None of the values below was calculated or measured; each is a machine-learned estimate of what the named method would yield. Some random noise has been added.

The ML-predicted HSE06 functional places the association energy (energy released on pairing, with all species neutral) for Sb occupying one Si site and one vanadium atom in an interstitial position on neighbouring sites in SiGe, ordered as zinc blende (the real alloy is random) at 0.4 eV.
Checked the ML-predicted HSE06 stepwise interstitial binding energy for the complex formed when F at an interstitial site joins a dopant-vacancy complex of composition Se2V in germanium (remark: all defects neutral) and got 2.0 eV.
We report the ML-predicted HSE06 incremental interstitial binding energy for the defect in silicon made by adding the Na_i defect to the dopant-decorated vacancy Ge3V (remark: all defects neutral) as 2.44 eV.
The association energy (energy released on pairing, with all species neutral) for the Mo interstitial and a single Te atom replacing Si on neighbouring sites in silicon, according to ML-predicted HSE06, is 0.6 eV.
With exchange and correlation described by ML-predicted HSE06, the total binding energy (fully separated minus clustered, neutral charge states throughout) for a vacancy whose nearest neighbours include two P and one Al in germanium is 3.3 eV.
Question: For germanium containing an extra Ni atom between lattice sites and a single Nb atom replacing Ge as nearest neighbours, what is the binding energy (neutral pair relative to its separate neutral parts, positive if bound) in ML-predicted HSE06? Answer: about 2.0 eV.
ML-predicted HSE06 pair binding energy (energy of the isolated neutral defects minus that of the neutral pair) for Cu occupying one Ge site as a nearest neighbour of substitutional Nb on the Ge site in germanium: 1.4 eV.
Q: What is the ML-predicted HSE06 complex binding energy (sum of the two neutral formation energies minus that of the neutral pair) for the 1NN complex of the S_Si substitutional defect with substitutional O on the Ge site in SiGe? A: 2.3 eV.
Estimated overall binding energy for a vacancy with one Ga and two As on neighbouring lattice sites in Ge (Fd-3m) (remark: all defects neutral) (ML-predicted HSE06): 3.5 eV.
Modelling a vacancy decorated with one Bi and three N on adjacent substitutional sites in silicon with ML-predicted HSE06, one finds that the full dissociation energy (cost of separating the cluster into a vacancy and individual dopants, all neutral) is 9.8 eV.
The short answer is that the ML-predicted HSE06 pair dissociation energy (energy needed to split the neutral pair into isolated neutral defects) for substitutional Pd on the Ge site immediately neighbouring a substitutional Mn atom in Ge is 0.6 eV.
This section concerns Sb substituting for Si adjacent to substitutional Cl in silicon, whose neutral-state binding energy in ML-predicted HSE06 is about 1.3 eV.
The value we adopt for the ML-predicted HSE06 pair binding energy (energy of the isolated neutral defects minus that of the neutral pair) of a defect pair in SiGe with Re substituting for Si next to the Au_i defect is 1.4 eV.
[ML-predicted HSE06] The binding energy for Ru substituting for Si and a single La atom replacing Si in adjacent positions in the silicon lattice (remark: all defects neutral) is 1.9 eV.
The ML-predicted HSE06 prediction for the interstitial binding energy (relative to the existing neutral cluster and a distant neutral interstitial, positive if bound) of a vacant site bordered by four Se in substitutional positions in Si (Fd-3m) with an interstitial Co atom attached is about 0.50 eV.
In this work, the complex binding energy (sum of the two neutral formation energies minus that of the neutral pair) for the 1NN complex of the Al_Si substitutional defect with Al on the Si sublattice in silicon at the ML-predicted HSE06 level is 0.41 eV.
